formula & space group & case & method & remark & result \\
\hline
bismuth niobium oxide Bi3NbO7 & No. 20 & H_i & an ML model of the study of a defect (r2SCAN, against HSE06's band edges) & further charges may be stable & defect formation energy at mid-gap under the most favorable growth conditions 0.29 eV \\
ZrSe3 monolayer/VTe2 interface & - & - & ML-r2SCAN+rVV10 with HSE06 band edges & this method failed a lab check & Schottky barrier to the conduction band 0.42 eV \\
lanthanum zinc oxide La10Zn6O21 & No. 42 & - & ML-r2SCAN+U & - & conduction-band effective mass 0.62 m_e \\
β-(InxGa1−x)2O3 (x = 0.25)/β-AlxIn1−xGaO3 (x = 0.5) heterojunction (substrate: β-Al0.25Ga1.75O3(010)) & - & - & an ML model of a dielectric-dependent hybrid + spin-orbit coupling & this method failed a lab check & valence band discontinuity ΔEv (positive if higher in the first layer) -0.17 eV \\